Machine-learning estimates for materials that may not exist (not simulated directly):

* amorphous Sn0.54As0.03Te0.43: ML-r2SCAN+rVV10 (remark: a learned potential made the glass) formation energy -0.05 eV/atom
* amorphous Ge0.62In0.21Zn0.1Hf0.07O1.79: ML-r2SCAN+rVV10 (remark: a learned potential made the glass) formation energy -1.88 eV/atom
* amorphous Zr0.51Y0.49O1.75: ML-r2SCAN+rVV10 (remark: a learned potential made the glass) formation energy -3.77 eV/atom
* amorphous In0.58Ge0.31Ga0.11O1.65: ML-r2SCAN+rVV10 (remark: a learned potential made the glass) formation energy -1.80 eV/atom
* amorphous In0.49Ga0.41Ge0.1O1.55: ML-r2SCAN+rVV10 (remark: a learned potential made the glass) formation energy -1.87 eV/atom
* amorphous Ge0.31As0.3S0.39: ML-r2SCAN+rVV10 (remark: a learned potential made the glass) formation energy -0.10 eV/atom
* amorphous Bi0.79Si0.11Nb0.1O1.66: ML-r2SCAN+rVV10 (remark: a learned potential made the glass) formation energy -1.74 eV/atom
* amorphous Te–Se (70 at.% Te and 30 at.% Se): ML-r2SCAN+rVV10 (remark: a learned potential made the glass) formation energy 0.10 eV/atom
* amorphous magnesium silicon boron oxynitride (Si/(Mg+Si+B) = 0.4, B/(Mg+Si+B) = 0.14, N/(N+O) = 0.06): ML-r2SCAN+rVV10 (remark: a learned potential made the glass) formation energy -2.81 eV/atom
* Fe0.66Al0.2B0.14 glass: ML-r²SCAN (remark: a learned potential made the glass) formation energy -0.03 eV/atom
* amorphous Co72B21W7: ML-r²SCAN (remark: a learned potential made the glass) formation energy 0.06 eV/atom
* amorphous Hf47Al39Zr14 oxynitride with 29% N: ML-r2SCAN+rVV10 (remark: a learned potential made the glass) formation energy -2.91 eV/atom